Calculated results with some random noise added

approximate HSE06 predicts that the (Al_Si–Na_i) defect complex in α-quartz silicon(IV) oxide has a pair binding energy for (Al_Si-Na_i)• from Al_Si× + Na_i• (positive means attraction) of 0.12 eV.

approximate HSE06 gives the (Cd_Ga–Zn_Ga) defect complex in gallium monophosphide a pair binding energy for Fermi energy at the conduction band edge (positive means attraction) of -0.17 eV.

approximate r2SCAN predicts that Na migration by the interstitial mechanism in Sc2O3 (Ia-3) (bixbyite, charge +1) has a barrier to long-range migration in three dimensions of 1.58 eV.

approximate HSE06 predicts that Ga_In in cubic diindium trioxide has a (+/0) donor level below the conduction band of 2.16 eV.

approximate HSE06 gives Mg on C's site next to P on C's site in C (Fd-3m) a pair binding energy for (Mg_C-P_C)• from Mg_C× + P_C• (positive means attraction) of 1.56 eV.

approximate HSE06 predicts that the (V_Si–F_i) defect complex in zinc blende Si0.5Ge0.5 (F-43m) (ordered alloy) (remark: v_Si–F_i(+1) can rearrange into a lower defect; v_Si–F_i(0) can rearrange into a lower defect) has a (+/0) donor level above the valence band of 0.56 eV.

approximate r2SCAN gives P migration by the interstitial mechanism in BeO (P63mc) (wurtzite, charge +5) (remark: In r2SCAN another form that isn't compact lies up to 0.1 eV below the one that the barrier counts from) an E_mig within the (0 0 1) plane of 3.33 eV.

approximate HSE06 gives Fe on Ga's site next to Hf on Ga's site in β-Ga2O3 (C2/m) a (+/0) donor level above the valence band of 2.87 eV.

approximate HSE06 predicts that the (Ge_Zr–Hf_Zr) defect complex in m-zirconium(IV) oxide has a (+/0) donor level above the valence band of 0.57 eV.

approximate r2SCAN predicts that migration of the W interstitial in monoclinic hafnium(IV) oxide (doubly positive) (remark: The program warned of excitonic_instability at the lowest form or on the highest hop, so an electronic state may not be the lowest; At the highest saddle the closed shell isn't the lowest electronic state; If the spin changes on the way, to 2 unpaired electrons, the barrier in r2SCAN could be as low as 2.65 eV; If the spin changes on the way, to 2 unpaired electrons, the barrier in HSE06 could be as low as 2.78 eV) has a migration energy barrier along the [1 0 1] direction of 3.06 eV.

approximate HSE06 predicts that P on C's site next to P on C's site in 4H-SiC (P63mc) has a pair binding energy for (P_C-P_C)•• from P_C• + P_C• (positive means attraction) of -0.67 eV.

approximate HSE06 predicts that the (C_N–P_Si) defect complex in beta-trisilicon tetranitride (P6_3/m) (remark: some electrons of C_N–P_Si(-4) may be the host's own; C_N–P_Si(-4) may not be converged; some electrons of P_Si(-3) may be the host's own) has a pair binding energy for (C_N-P_Si)′′′′ from C_N′ + P_Si′′′ (positive means attraction) of -1.43 eV.

approximate HSE06 predicts that the (Al_Ga–F_N) defect complex in gallium mononitride has a pair binding energy for neutral pair from neutral constituents (positive means attraction) of 0.23 eV.

approximate HSE06 predicts that Li on Zn's site next to a vacancy of Ga in InGaZnO4 (P2/m) (an ordered alloy) (remark: Li_Zn–v_Ga(-4) can rearrange into a lower defect; Li_Zn–v_Ga(-4) may not be converged; Li_Zn–v_Ga can rearrange into a lower defect; v_Ga can rearrange into a lower defect) has a pair binding energy for Fermi energy at the conduction band edge (positive means attraction) of -1.24 eV.

approximate HSE06 predicts that Ga on Ge's site next to Si on Ge's site in rutile GeO2 (P42/mnm) has a (+/0) donor level above the valence band of -0.29 eV.

approximate HSE06 gives In on Ga's site next to Te on As's site in zinc-blende GaAs (F-43m) a pair binding energy for (In_Ga-Te_As)• from In_Ga× + Te_As• (positive means attraction) of -0.02 eV.

approximate r2SCAN gives F migration by the vacancy mechanism in HfSiO4 (I41/amd) (zircon-type, on O's site, paired with a vacancy of O, charge +3) (remark: The guest and the vacancy have formal charges of one sign, so they may repel, and be kept together only by the definition; The r2SCAN search in 324 sites also met a path whose top is at only about 1.7 eV) a barrier to long-range migration in three dimensions of 2.64 eV.

approximate HSE06 gives the (N_O–Cu_i) defect complex in alpha-aluminum(III) oxide a (2+/+) double donor level above the valence band of 1.72 eV.

approximate HSE06 predicts that La on Ca's site next to interstitial H in CaF2 (Fm-3m) (remark: the host may rearrange around La_Ca–H_i(-1)) has a pair binding energy for (La_Ca-H_i)′ from La_Ca× + H_i′ (positive means attraction) of 0.11 eV.

approximate r2SCAN gives Mg migration by the interstitial mechanism in La2O3 (P-3m1) (hexagonal, charge +2) (remark: The lowest form's or the saddle's largest moves, in the smaller cell and then in HSE06, add up to over 0.8 Å, so HSE06's value is less sure) an E_mig within the (0 0 1) plane of 0.35 eV.

approximate HSE06 gives the (Se_S–Ti_Mo) defect complex in molybdenite (moly disulfide) (P6_3/mmc) a (0/-) acceptor level above the valence band of 0.17 eV.

approximate HSE06 predicts that migration of the S interstitial in zinc monoselenide (net charge 0) has a barrier to long-range migration in three dimensions of 0.55 eV.

approximate HSE06 gives the (Te_Sb–V_Ga) defect complex in gallium(III) antimonide a (-/2-) double acceptor level above the valence band of 0.5 eV.

approximate r2SCAN gives migration of the H interstitial in bixbyite yttrium sesquioxide (singly positive) a barrier to long-range migration in three dimensions of 1.63 eV.

approximate HSE06 gives migration of the S interstitial in aluminium arsenide (doubly negative) a barrier to long-range migration in three dimensions of 1.34 eV.

approximate HSE06 gives the (Ga_Zn–Ga_Zn) defect complex in zinc monoxide a pair binding energy for (Ga_Zn-Ga_Zn)•• from Ga_Zn• + Ga_Zn• (positive means attraction) of -0.07 eV.

approximate HSE06 predicts that the (Ga_Sn–H_i) defect complex in rutile tin(IV) oxide has a pair binding energy for neutral pair from neutral constituents (positive means attraction) of 3.07 eV.

approximate HSE06 predicts that the (N_O–V_O) defect complex in ordered Hf0.5Zr0.5O2 (Pc) (ordered alloy) (remark: a level of N_O–v_O may be missing) has a pair binding energy for neutral pair from neutral constituents (positive means attraction) of 2.33 eV.

approximate r2SCAN predicts that Cu migration by the interstitial mechanism in Si2N2O (Cmc21) (orthorhombic, charge 0, unpaired electrons: 1) has a migration energy barrier along the [0 0 1] direction of 0.66 eV.

approximate r2SCAN gives migration of the B interstitial in rutile titanium(IV) oxide (triply positive) a migration energy barrier along the [0 0 1] direction of 0.55 eV.

approximate HSE06 gives Al on B's site next to Mg on B's site in h-BN (P63/mmc) (remark: Al_B–Mg_B(0) has rearranged away from the named sites; Al_B–Mg_B(-1) is lower with its parts further apart) a (0/-) acceptor level above the valence band of 2.08 eV.

approximate HSE06 gives the (Ca_Al–Ge_Al) defect complex in aluminium nitride a pair binding energy for Fermi energy at the conduction band edge (positive means attraction) of -0.36 eV.